These calculated values have been blurred a little, so none is exact

monoclinic HfO2, nearest-neighbour pair of a vacancy left by a missing O atom and Nb at a site normally held by Hf by approximate HSE06 → energy gain upon Nb_Hf(-1) + v_O(0) → Nb_Hf–v_O(-1) 0.48 eV
bixbyite In2O3 (space group Ia-3), N_O-Zr_In complex by approximate HSE06 (remark: N_O–Zr_In(+5) may not be converged; N_O–Zr_In(+3) has rearranged away from the named sites) → thermodynamic charge transition level (+5/+3) from the valence band 0.97 eV
HfZrO4 (space group Pc), Zr vacancy, an ordered alloy by approximate HSE06 (remark: v_Zr can rearrange into a lower defect) → location of ε(-2/-4) above the valence band edge 1.31 eV
SrTiO3 (space group I4/mcm), As migration by the interstitial mechanism, tetragonal, charge +5 by approximate r2SCAN → migration enthalpy (in all three dimensions) 1 eV
wurtzite AlN (space group P63mc), one Ge atom in place of a host Al atom directly beside a single Zr atom replacing Al by approximate HSE06 → transition level above valence band (+2/0) 3.76 eV
zinc-blende CdTe, first-neighbour pair formed by In substituting for Cd and the Na-on-Cd substitution by approximate HSE06 → neutral complex dissociation energy 1.73 eV
2H-MoS2, Re occupying one Mo site with a vacant S site as its nearest neighbour by approximate HSE06 (remark: the donor level of Re_Mo is probably too deep) → binding energy (positive if they attract) (between neutral defects) 1.5 eV
HfSiO4 (space group I41/amd), La_Hf substitutional defect in the first coordination shell of a single Y atom replacing Hf by approximate HSE06 (remark: a lower state of La_Hf–Y_Hf(+1) may be missing) → transition level above valence band (+1/0) 0.47 eV
zinc-blende GaAs (space group F-43m), C substituting for As immediately neighbouring a single Se atom replacing As by approximate HSE06 → binding energy (positive if they attract) (C_As(-1) + Se_As(+1) → C_As–Se_As(0)) 0.06 eV
alpha-quartz SiO2 (space group P3221), Mg on Si's site next to Sn on Si's site by approximate HSE06 (remark: the host may rearrange around Mg_Si–Sn_Si(+2); the host may rearrange around Mg_Si–Sn_Si(0)) → ε(+2/0) − E_V 0.76 eV
4H-SiC (space group P63mc), vanadium (V, which isn't a vacancy) on Si's site next to interstitial F by approximate HSE → E$_b$ (positive means attraction) for (vanadium$_\text{Si}$–F$_\text{i}$)$^{1+}$ from vanadium$_\text{Si}^{0}$ + F$_\text{i}^{1+}$ 1.4 eV
Ge-I, Al on Ge's site next to B on Ge's site by approximate HSE06 → binding energy for Al_Ge(-1) + B_Ge(-1) → Al_Ge–B_Ge(-2) -0.24 eV
rutile GeO2 (space group P42/mnm), Al_Ge-N_O pair by approximate HSE06 → transition level for -1/-2 relative to the VBM 3.13 eV
silicon, In in place of one Si atom paired with an O atom at an interstitial site by approximate HSE06 → binding energy with pair and constituents neutral 0.18 eV
β-Ga2O3, nearest-neighbour pair of Al at a site normally held by Ga and the V_O defect by approximate HSE06 → binding energy with pair and constituents neutral -0.57 eV
wurtzite GaN, P replacing a N atom paired with a F atom at an interstitial site by approximate HSE06 (remark: F_i can rearrange into a lower defect) → defect-pair binding energy for P_N(0) + F_i(-1) → P_N–F_i(-1) -0.35 eV
beta-Si3N4, nearest-neighbor pair of a V_N vacancy and Al substituting for Si by approximate HSE06 → binding energy (positive if they attract) (Al_Si(-1) + v_N(0) → Al_Si–v_N(-1)) 0.9 eV
SiGe, ordered as zinc blende (the real alloy is random), C on Si's site next to a vacancy of Si by approximate HSE06 (remark: C_Si–v_Si(0) can rearrange into a lower defect; C_Si–v_Si can rearrange into a lower defect) → transition level above valence band (+1/0) -0.08 eV
monoclinic ZrO2, single Zr vacancy and an interstitial H atom side by side by approximate HSE06 (remark: the host may rearrange around v_Zr–H_i(0)) → 0/-3 level relative to the VBM 1.7 eV
YF3, H on interstitial sites in the -1 charge state, orthorhombic by approximate r2SCAN → migration barrier (in all three dimensions) 0.06 eV
cuprite Cu2O, H_i-H_i complex by approximate HSE06 (remark: the host may rearrange around H_i–H_i(-2)) → transition level above valence band (0/-2) 1.8 eV
ZB InP, C substituting for P as a nearest neighbour of one S atom in place of a host P atom by approximate HSE06 → binding energy for E_F pinned at the conduction band's bottom 0.33 eV
cubic Y2O3, Ca_Y-Ge_Y complex by approximate HSE06 → transition level above valence band (+1/0) 0.98 eV
crystalline InGaZnO4, with Ga and Zn ordered in rows, Zn_Ga substitutional defect immediately neighbouring a vacancy left by a missing In atom by approximate HSE06 (remark: Zn_Ga–v_In(+1) can rearrange into a lower defect; the host may rearrange around Zn_Ga–v_In(+1); a lower state of Zn_Ga–v_In(+1) may be missing; Zn_Ga–v_In can rearrange into a lower defect; the host may rearrange around v_In(0)) → binding energy associated with Zn_Ga(+1) + v_In(0) → Zn_Ga–v_In(+1) 0.77 eV
rhombohedral perovskite LaAlO3, Mg_Al-V_La pair by approximate HSE06 → charge-conserving binding energy for Mg_Al(-1) + v_La(-3) → Mg_Al–v_La(-4) -0.12 eV
diamond, Be on the C sublattice as a nearest neighbour of Be on the C sublattice by approximate HSE06 → pair binding energy at total charge -2 2.18 eV
ZnS, Ga(i), q = +3, zinc-blende by approximate r2SCAN → migration barrier (in all three dimensions) 2 eV
BAs (space group F-43m), K atom at an interstitial site with charge +1, zinc-blende by approximate HSE06 → migration energy (in all three dimensions) 1 eV
orthorhombic Si2N2O, vacancy left by a missing N atom directly beside a single C atom replacing N by approximate HSE06 (remark: C_N–v_N can rearrange into a lower defect; at or just beyond a band edge in HSE06) → position of the -2/-3 level above the VBM 7.26 eV
theta-Al2O3 (space group C2/m), Hf on Al's site next to Hf on Al's site by approximate HSE06 (remark: the host may rearrange around Hf_Al–Hf_Al(-1)) → pair binding energy (Hf_Al(-1) + Hf_Al(0) → Hf_Al–Hf_Al(-1)) 0.77 eV
TiO2 (space group I41/amd), Ca migration by the interstitial mechanism, anatase, charge +2 by approximate HSE06 → activation energy for migration (in all three dimensions) 0.35 eV
rock-salt MgO, F on O's site next to F on O's site by approximate HSE06 → binding energy (positive if they attract) (between neutral defects) 0.13 eV